Estimates, from a fitted model

ML-estimated thermal conductivity [W m⁻¹ K⁻¹]:
Ir<sub>3</sub>Ti<sub>3</sub>Sb<sub>4</sub> 6.7
DyGePd 12.5
Ga<sub>3</sub>LuSr<sub>4</sub>O<sub>10</sub> 1.99
SrAs<sub>2</sub> 1.23
rhombohedral Cs<sub>3</sub>PS<sub>3</sub> (R3m) 0.53
orthorhombic Mg<sub>3</sub>SO<sub>2</sub> (Immm) 10.9
Tb3Ta4Tl3Ni6S22 1.13
P5C4Se3Cl3 2.75
Zr<sub>5</sub>Ge<sub>2</sub>As<sub>2</sub> 5.1
BaKTePSe<sub>4</sub> 0.72
KYTe<sub>2</sub>O<sub>8</sub> 2.89
Rh<sub>7</sub>Nd<sub>2</sub>P<sub>4</sub> 10.1
BiRb<sub>9</sub>Se<sub>6</sub> 0.55
Ba<sub>2</sub>SiSe<sub>2</sub>O<sub>2</sub> 1.28
Hg<sub>2</sub>Mn 13.6
rhombohedral Sc<sub>0.9</sub>Al<sub>0.1</sub>SiO<sub>3</sub> (R-3) 7.7
tetragonal Na<sub>9</sub>SbTe<sub>6</sub> (I4/mcm) 0.66
Cu<sub>2</sub>CaAs<sub>2</sub> 15.2
AgGa0.92Sb0.08S2 0.86
CdZrS<sub>3</sub> 1.72
K<sub>3</sub>Sb<sub>2</sub>Cl<sub>9</sub> 0.56
Mg<sub>2</sub>Ge<sub>0.7</sub>Si<sub>0.3</sub> 3.88
HgTa<sub>2</sub>S<sub>6</sub> 3.11
AlAsS<sub>4</sub> 2.80